# ML estimates for materials that may not exist (not calculations)

Calculations on Rb_{Bi} in YBiO3 in #161 (at the chemical potential limit most favorable to the defect) with ML-r²SCAN with HSE06 band edges (remark: further charges may be stable) yield a formation energy with Fermi level in mid gap of 0.18 eV.
With ML-r²SCAN with HSE06 band edges, we obtain for a film of Ta2Ni on In2AsP(001) (remark: this method failed a lab check) an electron barrier of 0.05 eV.
With ML-r2SCAN, we obtain for neutral V_{Bi} in La3BiSe6 in #148 (Bi-rich) a formation energy of 3.65 eV.
Calculations on RbTaO2 in #194 with ML-r2SCAN yield a formation energy of -2.18 eV per atom.
With ML-r²SCAN+D4, we obtain for BaP2S6 in #15 a formation energy of -0.80 eV per atom.
Calculations on Ca3Al4O9 in #155 with ML-r²SCAN, quasi-harmonic to first order yield a mean linear thermal expansion at 300 K by r2SCAN of 6.0 10⁻⁶/K.
With ML-r2SCAN, we obtain for ZrTaV5Si3S9 in #166 (remark: without LO-TO splitting) a highest zone-center phonon frequency of 469 cm⁻¹.
Calculations on Nb6O in #70 with ML-r2SCAN yield a formation energy of -0.59 eV per atom.
Calculations on diffusion of interstitial zinc in Ca2ZnWO6 in #14 (ion charge: 2, path: the easiest) with ML-r²SCAN on a learned potential's paths yield a migration barrier of 0.66 eV.
Calculations on a film of Hf3Ge2 on 4H-SiC(000-1) with ML-r²SCAN with HSE06 band edges (remark: this method failed a lab check) yield an electron barrier of 1.19 eV.
Calculations on the PbZr0.5Hf0.5O3/K0.5Na0.5Ta0.75Nb0.25O3 heterojunction, pseudomorphic on SrTiO3(001) with an ML model of a dielectric-dependent hybrid with spin–orbit coupling (remark: this method failed a lab check) yield an electron barrier from the first layer into the second of -0.43 eV.
Calculations on amorphous 81.7ZrO2–7.7P2O5–6.5B2O3–4.1La2O3 (mol%) with ML-r²SCAN+rVV10 (remark: a learned potential made the glass) yield a formation energy of -3.42 eV/atom.